Estimates for ideal, clean interfaces

Imm2 Cu2SnTe3(010) on Pm-3m YMg(110)
functional: surrogate r2SCAN+rVV10
ideal work of separation (W_sep): 1.58 J m⁻²

Ca(111) in contact with rock salt-structured CaO(110)
functional: surrogate r2SCAN+rVV10
remark: this method failed a lab check: a work of adhesion's change between two substrates
separation work: 1.29 J m⁻²

X1-La2SiO5(100) covered by hexagonal Ru7B3(10-10)
functional: surrogate r2SCAN+rVV10
remark: this method failed a lab check: work of separation
ideal work of separation (W_sep): 1.57 J m⁻²

Cu3Au(111) in contact with aluminium diboride-structured ScB2(10−11)
functional: surrogate r2SCAN+rVV10
remark: this method has passed no lab check, and failed one on pairs that react
separation work: 2.87 J m⁻²

tetragonal CuMnAs(001) covered by tetragonal BaNb4O6(001)
functional: surrogate r2SCAN+rVV10
ideal work of separation (W_sep): 1.48 J m⁻²

Pnma NiSi(111) on I4/m Hf5Te4(110)
functional: surrogate r2SCAN+rVV10
ideal work of separation (W_sep): 2.01 J m⁻²

cubic OsSi(100) covered by cubic BP(110)
functional: surrogate r2SCAN+rVV10
ideal work of separation (W_sep): 2.89 J m⁻²

Sr(111) in contact with olivine-structured BeAl2O4(100)
functional: surrogate r2SCAN+rVV10
remark: this method failed a lab check: a work of adhesion's change between two substrates
separation work: 1.85 J m⁻²

L12 Ni3Si(110) covered by orthorhombic CaTi2O4(021)
functional: surrogate r2SCAN+rVV10
ideal work of separation (W_sep): 3.63 J m⁻²

CuPd(110) in contact with CrB-structured TaB(111)
functional: surrogate r2SCAN+rVV10
remark: this method has passed no lab check, and failed one on pairs that react
separation work: 4.07 J m⁻²

rhombohedral RbTmS2(10-14) covered by orthorhombic Cu2SnTe3(010)
functional: surrogate r2SCAN+rVV10
remark: this method failed a lab check: work of separation
ideal work of separation (W_sep): 0.44 J m⁻²

Au(111) in contact with scheelite-structured CaMoO4(112)
functional: surrogate r2SCAN+rVV10
remark: this method failed a lab check: a work of adhesion's change between two substrates
separation work: 0.45 J m⁻²

Pt(001) on TiAl-ended Ti3AlN(111) (antiperovskite structure)
functional: surrogate r2SCAN+rVV10
remark: this method has passed no lab check, and failed one on pairs that react
separation work: 6.04 J m⁻²

P63/mmc Cd(10-10) on Amm2 BaTiO3(010)
functional: surrogate r2SCAN+rVV10
remark: this method failed a lab check: work of separation
ideal work of separation (W_sep): 0.68 J m⁻²

SiO2(101) [P41212] covered by orthorhombic FeP2(001)
functional: surrogate r2SCAN+rVV10
ideal work of separation (W_sep): 1.72 J m⁻²

tetragonal WB(112) covered by antifluorite Rh2P(100)
functional: surrogate r2SCAN+rVV10
ideal work of separation (W_sep): 4.85 J m⁻²

body-centered tetragonal In(110) covered by hexagonal Ti2AlC(0001)
functional: surrogate r2SCAN+rVV10
ideal work of separation (W_sep): 2.96 J m⁻²

P6/mmm LaGa2(0001) on Pm-3m ScPd3(111)
functional: surrogate r2SCAN+rVV10
ideal work of separation (W_sep): 3.08 J m⁻²

TiSi2(010) [Fddd] covered by hexagonal Re(0001)
functional: surrogate r2SCAN+rVV10
ideal work of separation (W_sep): 4.79 J m⁻²

P41212 Ti5Si4(100) on R-3m BaNiF6(11-20)
functional: surrogate r2SCAN+rVV10
remark: this method failed a lab check: work of separation
ideal work of separation (W_sep): 4.2 J m⁻²

Pm-3n V3Si(100) on Fm-3m Au(110)
functional: surrogate r2SCAN+rVV10
ideal work of separation (W_sep): 3.54 J m⁻²

CsCl-type YbIn(110) covered by cubic SrMg(110)
functional: surrogate r2SCAN+rVV10
ideal work of separation (W_sep): 1.35 J m⁻²

monoclinic CuNbO3(110) covered by cubic ScAl3(100)
functional: surrogate r2SCAN+rVV10
remark: this method failed a lab check: work of separation
ideal work of separation (W_sep): 1.94 J m⁻²

Ccce AuSn4(110) on R-3 Y6WO12(01-12)
functional: surrogate r2SCAN+rVV10
remark: this method failed a lab check: work of separation
ideal work of separation (W_sep): 1.01 J m⁻²